{"formula": "SnZnCaAs2", "sg": "Cmc2_1", "xc": "ML-r²SCAN+rVV10", "hole mass [m_e]": 0.46}
{"formula": "Au2VMg2F16", "sg": "P-1", "xc": "ML-r²SCAN+U", "hole mass [m_e]": 18.8}
{"formula": "ZnMg3O4", "sg": "R-3m", "xc": "ML-DFT-r2SCAN", "hole mass [m_e]": 2.31}
{"formula": "Zn2Ag5F12", "sg": "C2/m", "xc": "ML-r²SCAN+U", "hole mass [m_e]": 6.9}
{"formula": "Fe2GaRbF10", "sg": "P-1", "xc": "ML-r²SCAN+U+rVV10", "hole mass [m_e]": 14.3}
{"formula": "Li3CdCs3Br8", "sg": "R-3m", "xc": "ML-r²SCAN+rVV10", "hole mass [m_e]": 3.03}
{"formula": "KLu3F10", "sg": "P63mc", "xc": "ML-DFT-r2SCAN", "hole mass [m_e]": 16.2}
{"formula": "TlKGeSe3", "sg": "C2/m", "xc": "ML-r²SCAN+rVV10, averaged at 300 K", "mean hole mass [mₑ]": 1.05}
{"formula": "WLiFrO4", "sg": "I-4", "xc": "ML-r²SCAN+U", "hole mass [m_e]": 8.5}
{"formula": "UY2Ra3O9", "sg": "P-3m1", "xc": "ML-DFT-r2SCAN", "hole mass [m_e]": 2.09}
{"formula": "C15H10N2OS", "sg": "P-1", "xc": "ML-r²SCAN+rVV10", "hole mass [m_e]": 7.2}
{"formula": "Pb4Ag3Rb3K7N3O18", "sg": "P2", "xc": "ML-DFT-r2SCAN", "hole mass [m_e]": 1.65}